ML estimates for possibly hypothetical materials (not simulated directly):

We ran ML-HSE06 on strontium hexafluorogermanate (SrGeF6) in #225 and found that its high-frequency relative permittivity is 1.86. When the MgSSe (Se fraction 0.4375)/Hg0.25Zn0.5Mg0.25S heterojunction, coherently strained to (001)-oriented GaAs is calculated with ML-HSE06 + SOC (remark: this method failed a lab check), the VBO (MgS0.5625Se0.4375 − Hg0.25Zn0.5Mg0.25S) is -0.43 eV. We ran ML-r²SCAN+rVV10 on Tl(0001)/ZnWO4(010) (remark: this method failed a lab check) and found that its work of separation (WoS) is 0.48 J/m². When As2PdPt3 in Pmc21 is calculated with ML-r2SCAN, the E_f is -0.30 eV atom⁻¹. We ran ML-r²SCAN+rVV10 on Pd(111)/polar orthorhombic hafnia-structured HfO2(100) (remark: this method failed a lab check) and found that its work of separation (WoS) is 1.34 J/m². We ran ML-r²SCAN+rVV10 on Th2Cs2Se5 in #64 and found that its hole effective mass mh* is 0.97 m_e. When the (010) surface of Ba2AgF5 in #63 is calculated with ML-r2SCAN, the surface energy per unit area is 0.32 J/m². When TaZr2Si2 in #127 is calculated with ML-r2SCAN, the modulus of elasticity in shear is 115 GPa. When a tetragonal Nb5Te4(110)/rhombohedral CsICl2(10-11) Schottky contact is calculated with ML-r²SCAN+rVV10 with HSE06 band edges (remark: this method failed a lab check), the Schottky barrier height for electrons is 1.12 eV. We ran ML-r2SCAN on LaPd4Si2 in I4/mmm and found that its electron-phonon resistivity at 300 K is 27.6 μΩ cm. We ran ML-r2SCAN on V4Cu5Ca2 in #69 and found that its E_f is 0.06 eV atom⁻¹. We ran ML-r2SCAN on the (0001) surface of sodium selenide (Na2Se) in #164 and found that its VBM depth below vacuum is 3.76 eV. We ran ML-r2SCAN on bixbyite-type uranium sesquinitride and found that its estimated band gap is 0.00 eV. We ran ML-r2SCAN on the amorphous SiO2/HfO2 interface with 10.9×10¹⁴ cations per cm² (50% In, 50% W) added as an oxide layer (remark: a learned potential made the glass; this method failed a lab check; the HfO2 is largely crystalline) and found that its threshold voltage shift ΔVth is -0.205 V. We ran ML-r2SCAN on the neutral oxygen vacancy (VO) in NiMn2Lu2Li2O8 in #111 (O-rich) and found that its formation enthalpy is 3.83 eV. When a monoclinic HfSe3(10-1)/hexagonal GaS(0001) junction is calculated with ML-r²SCAN+rVV10 with HSE06 band edges, the VBO (HfSe3 − GaS) is 0.88 eV. When AlCu4Li3 in #229 is calculated with ML-r2SCAN, the bulk elastic modulus is 79 GPa. We ran ML-PBEsol on Mg2HgCdS4 in I-42m and found that its bulk elastic modulus is 59 GPa. We ran ML-HSE06 on the (13-3) surface of PoTi2O6 in C2/c (from the bulk band edges) and found that its VBM depth below vacuum is 7.51 eV. When chlorine at the selenium position (ClSe) in indium monoselenide (InSe) in #160 is calculated with ML-r²SCAN+rVV10 with HSE06 band edges (remark: further charges may be stable), the E(0/−) - E_VBM is 1.13 eV. We ran ML-HSE06 on antisite strontium on the silver sublattice (SrAg) in Ag2SrS2 in #141 (remark: further charges may be stable) and found that its E(0/−) - E_VBM is 2.74 eV. When the (0001) surface of V6Ti7N12 in #148 is calculated with ML-r²SCAN+rVV10, the surface energy per unit area is 2.63 J/m². When the Hg0.375Zn0.125Mg0.5Te/CdTe heterojunction, coherently strained to (001)-oriented CdTe is calculated with ML-HSE06 + SOC (remark: this method failed a lab check), the VBO (Hg0.375Zn0.125Mg0.5Te − CdTe) is -0.07 eV. We ran ML-r²SCAN+rVV10 on the (1-10) surface of AlHoSeO2 in #1 (remark: 4f levels left out) and found that its VBM depth below vacuum is 5.62 eV.